Hf3WN6 (P2) by ML-DFT (r2SCAN) → bulk modulus −V(∂P/∂V) 223 GPa
Ba2VIr3 (Cmmm, #65) by ML-DFT (r2SCAN) → bulk modulus −V(∂P/∂V) 80 GPa
BiSH (Pnma, #62) by ML-r²SCAN+rVV10 → bulk modulus −V(∂P/∂V) 30 GPa
FSrCd2Ir2 (P4mm, #99) by ML-DFT (r2SCAN) → bulk modulus −V(∂P/∂V) 95 GPa
YTa3ZnGePt4 (Pn-3m, #224) by ML-DFT (r2SCAN) → bulk modulus −V(∂P/∂V) 187 GPa
BaPd2SnS4 (I-42m) by ML-DFT (r2SCAN) → bulk modulus −V(∂P/∂V) 61 GPa
Ni6AlSi2 (Immm, #71) by ML-DFT (r2SCAN) → bulk modulus −V(∂P/∂V) 203 GPa
ReTaNiP (P21/m, #11) by ML-DFT (r2SCAN) → bulk modulus −V(∂P/∂V) 275 GPa